| compound | space group | system | theory | ionization potential [eV] |
|---|---|---|---|---|
| K3Os(SeO2)(CN)4·H2O | P-1 | (001) surface, from the bulk band edges | ML-HSE06 | 5.46 |
| As₂Se₂O₉(010) slab | Cc, No. 9 | from the bulk band edges | ML-r2SCAN | 8.62 |
| NaLiWO₃(001) slab | C2/c, No. 15 | from the bulk band edges | ML-r2SCAN+rVV10 | 2.24 |
| KLi₃MgC₅(011̄2) slab | P3m1, No. 156 | from the bulk band edges | ML-HSE06 | 3.24 |
| Mn3Sb4(N2H4)2(OH)2La8 | P-1 | (010) surface, from the bulk band edges | ML-r2SCAN+rVV10 | 3.12 |
| LiBe₇N₅(101̄0) slab | P6₃/mmc, No. 194 | from the bulk band edges | ML-r2SCAN | 4.53 |
| K₂UPu₂S₆(110) slab | C2/m, No. 12 | from the bulk band edges | ML-HSE06 | 4.85 |
| BaGeP2 | C2/c | (11-1) surface, from the bulk band edges | ML-HSE06 | 4.04 |